Properties predicted by machine learning

When CaAgP(101̄0) contacted by dizirconium silicide (101) is calculated with ML-r²SCAN+rVV10 with HSE06 band edges (remark: this method failed a lab check), the n-type SBH is 0.01 eV. We ran an ML model of a dielectric-dependent hybrid with spin–orbit coupling on a Ba₀.₅Pb₀.₅Sn₀.₅Ti₀.₅O₃/Ba₀.₅Pb₀.₅SnO₃ heterostructure, (001) orientation, at the in-plane lattice constant of PrScO₃ (remark: this method failed a lab check) and found that its conduction band offset Ec(Ba₀.₅Pb₀.₅SnO₃) − Ec(Ba₀.₅Pb₀.₅Sn₀.₅Ti₀.₅O₃) is -1.17 eV. When Vac_Mn⁰ in Mg₂Mn₃ScTe₈ [C2/m] (Mn-rich) is calculated with ML-r2SCAN, the formation energy is 2.38 eV. When P_Ga in Rh2O3(II)-type Ga₂O₃ is calculated with ML-HSE06 (remark: further charges may be stable), the trap level Et − Ev (0/+) is 3.96 eV. We ran ML-r²SCAN+rVV10 on KMgSb [P4/nmm] (remark: without LO-TO splitting) and found that its highest phonon wavenumber at q = 0 (without LO–TO splitting) is 268 cm-1. When Vac_La⁰ in LaNiIn₄ [Cmcm] (La-rich) is calculated with ML-r2SCAN, the formation energy is 3.00 eV. When LaGeBO₅ stillwellite [P3₁] is calculated with ML-r²SCAN, quasi-harmonic to first order, the average linear CTE at 300 K (r2SCAN) is 4.5 ×10⁻⁶ K⁻¹. When the (001) surface of Sr₅Pd₂In [I4/mcm] is calculated with ML-r2SCAN, the work function is 3.22 eV. We ran ML-r2SCAN on amorphous Cu₇₀Si₃₀ (remark: a learned potential made the glass) and found that its mass density (ρ) is 7.08 g/cm^3. We ran ML-r²SCAN+rVV10 on amorphous Si64Ba36 oxynitride with 39% N (remark: a learned potential made the glass) and found that its ΔEf is -2.37 eV per atom. We ran ML-r²SCAN+rVV10 with HSE06 band edges on palladium thiophosphate (0001) contacted by LaRh₂(111) (remark: this method failed a lab check) and found that its n-type SBH is 0.78 eV. We ran ML-r²SCAN+rVV10 on the (101̄4) surface of Ni₉Te₁₈PdPt₂ [R32] and found that its work function is 4.80 eV. We ran ML-r2SCAN on amorphous Ta₂O₅-SrO-B₂O₃ (molar ratio 61.9:30.5:7.6) (remark: a learned potential made the glass) and found that its static dielectric constant is 16.3. When yttrium oxyfluoride (0001) (rhombohedral oxyfluoride structure) with a thallium(0001) overlayer is calculated with ML-r²SCAN+rVV10 with HSE06 band edges, the n-type SBH is 2.44 eV. We ran ML-HSE06 on the (010) surface of CO2 [P212121] (from the bulk band edges) and found that its ionization potential (IP) is 10.44 eV. When a neutral Y vacancy in YEuAl [Pnma] (Y-rich) is calculated with ML-r2SCAN, the formation energy is 2.01 eV.